{"formula": "amorphous Si94La6 oxynitride with 28% N", "xc": "ML-DFT (r2SCAN)", "remark": "a learned potential made the glass", "formation energy [eV/atom]": -2.3}
{"formula": "amorphous Si35La33Al32 oxide", "xc": "ML-DFT (r2SCAN)", "remark": "a learned potential made the glass", "formation energy [eV/atom]": -3.3}
{"formula": "a-Al–Si–O–N (21.7 at.% Al, 19.2 at.% Si, 35.5 at.% O and 23.6 at.% N)", "xc": "ML-DFT (r2SCAN)", "remark": "a learned potential made the glass", "formation energy [eV/atom]": -2.2}
{"formula": "a-Sr–Si–Mg–O (18.5 at.% Sr, 14.2 at.% Si, 10.3 at.% Mg and 57.1 at.% O)", "xc": "ML-DFT (r2SCAN)", "remark": "a learned potential made the glass", "formation energy [eV/atom]": -3.1}
{"formula": "a-Ge₅As₂S₃", "xc": "ML-r2SCAN+D3", "remark": "a learned potential made the glass", "formation energy [eV/atom]": 0.0}
{"formula": "a-Ga–La–Ta–O (23.5 at.% Ga, 7.1 at.% La, 6.7 at.% Ta and 62.7 at.% O)", "xc": "ML-DFT (r2SCAN)", "remark": "a learned potential made the glass", "formation energy [eV/atom]": -2.7}
{"formula": "a-Ge–Al–O–N (21.4 at.% Ge, 16.8 at.% Al, 49.4 at.% O and 12.4 at.% N)", "xc": "ML-DFT (r2SCAN)", "remark": "a learned potential made the glass", "formation energy [eV/atom]": -2.2}
{"formula": "amorphous Ge16Se69S15", "xc": "ML-r2SCAN+D3", "remark": "a learned potential made the glass", "formation energy [eV/atom]": 0.0}
{"formula": "a-SbTeSe (atomic ratio Sb:Te:Se = 17:77:6)", "xc": "ML-r2SCAN+D3", "remark": "a learned potential made the glass", "formation energy [eV/atom]": 0.0}
{"formula": "amorphous Al46As37Mg11Sr6 oxide", "xc": "ML-DFT (r2SCAN)", "remark": "a learned potential made the glass", "formation energy [eV/atom]": -2.7}
{"formula": "a-Ge–Sc–Y–O (17.5 at.% Ge, 9.9 at.% Sc, 9.1 at.% Y and 63.5 at.% O)", "xc": "ML-DFT (r2SCAN)", "remark": "a learned potential made the glass", "formation energy [eV/atom]": -2.9}
{"formula": "a-Si–Mg–La–Ti–O–N (23.5 at.% Si, 8 at.% Mg, 6 at.% La, 2.4 at.% Ti, 43.4 at.% O and 16.9 at.% N)", "xc": "ML-DFT (r2SCAN)", "remark": "a learned potential made the glass", "formation energy [eV/atom]": -2.5}
{"formula": "a-AsTeSe (atomic ratio As:Te:Se = 15:30:55)", "xc": "ML-r2SCAN+D3", "remark": "a learned potential made the glass", "formation energy [eV/atom]": 0.0}
{"formula": "amorphous Sb73Al27 oxide", "xc": "ML-DFT (r2SCAN)", "remark": "a learned potential made the glass", "formation energy [eV/atom]": -2.1}
{"formula": "amorphous In47Sr27As26 oxide", "xc": "ML-DFT (r2SCAN)", "remark": "a learned potential made the glass", "formation energy [eV/atom]": -2.3}
{"formula": "a-AsSbSe (atomic ratio As:Sb:Se = 30:15:55)", "xc": "ML-r2SCAN+D3", "remark": "a learned potential made the glass", "formation energy [eV/atom]": -0.1}
{"formula": "a-Si–La–Ti–O (23.4 at.% Si, 9.8 at.% La, 1.7 at.% Ti and 65 at.% O)", "xc": "ML-DFT (r2SCAN)", "remark": "a learned potential made the glass", "formation energy [eV/atom]": -3.2}
{"formula": "a-GaSbSe (atomic ratio Ga:Sb:Se = 50:22:28)", "xc": "ML-r2SCAN+D3", "remark": "a learned potential made the glass", "formation energy [eV/atom]": -0.3}
{"formula": "a-GeAsSbSe (atomic ratio Ge:As:Sb:Se = 10:9:24:57)", "xc": "ML-r2SCAN+D3", "remark": "a learned potential made the glass", "formation energy [eV/atom]": -0.1}
{"formula": "a-Si–Al–O–N (26.6 at.% Si, 12 at.% Al, 41.8 at.% O and 19.6 at.% N)", "xc": "ML-DFT (r2SCAN)", "remark": "a learned potential made the glass", "formation energy [eV/atom]": -2.3}
{"formula": "a-Ta–Si–Al–O (16.4 at.% Ta, 13 at.% Si, 1.5 at.% Al and 69.1 at.% O)", "xc": "ML-DFT (r2SCAN)", "remark": "a learned potential made the glass", "formation energy [eV/atom]": -2.9}
{"formula": "a-GeSiAsTeSe (atomic ratio Ge:Si:As:Te:Se = 9:9:24:54:4)", "xc": "ML-r2SCAN+D3", "remark": "a learned potential made the glass", "formation energy [eV/atom]": 0.1}
{"formula": "a-Si–Ta–O–N (19.8 at.% Si, 12.2 at.% Ta, 63.9 at.% O and 4.1 at.% N)", "xc": "ML-DFT (r2SCAN)", "remark": "a learned potential made the glass", "formation energy [eV/atom]": -2.8}
{"formula": "a-Sr–Si–Sc–O (26.1 at.% Sr, 12 at.% Si, 4.7 at.% Sc and 57.2 at.% O)", "xc": "ML-DFT (r2SCAN)", "remark": "a learned potential made the glass", "formation energy [eV/atom]": -3.2}